Estimated by a model fitted to DFT

Crystal & Method & Remark & Work per unit area to separate the interface into two free surfaces [J/m²] \\
\hline
tetragonal SrWO$_4$ (112)/tetragonal TeO$_2$ (110) junction & ML-predicted r2SCAN+rVV10 & - & 0.63 \\
Pm-3m Ni3Si(110) on Pnma PrScO3(001) & ML-predicted r2SCAN+rVV10 & this method failed a lab check: work of separation & 2.12 \\
orthorhombic CdP$_2$ (100)/orthorhombic Sr$_2$Si (001) junction & ML-predicted r2SCAN+rVV10 & - & 1.14 \\
tetragonal Zr$_3$Te (101)/hexagonal Hf (0001) junction & ML-predicted r2SCAN+rVV10 & - & 3.07 \\
tetragonal FePt (101)/tetragonal SrWO$_4$ (101) junction & ML-predicted r2SCAN+rVV10 & this method failed a lab check: work of separation & 0.51 \\
hexagonal MoC (10$\bar{1}$0)/hexagonal YCu$_5$ (10$\bar{1}$0) junction & ML-predicted r2SCAN+rVV10 & - & 3.79 \\
Fm-3m PaN(100) on Pmmn CuTe(001) & ML-predicted r2SCAN+rVV10 & - & 1.54 \\
Pm-3n W(111) on P21/m Ir4Si5(001) & ML-predicted r2SCAN+rVV10 & - & 5.75 \\